| formula | symmetry | system | functional | remark | acceptor level (0/-1) above E_v [eV] |
|---|---|---|---|---|---|
| Ca7ZnTe8 | F-43m | Li on Zn's site | ML-DD-RSH-CAM | further charges may be stable | 0.92 |
| Zr2La2O7 | C2/m, #12 | substitutional niobium on the zirconium site (NbZr) | ML-r2SCAN with HSE06 band edges | further charges may be stable | 5.16 |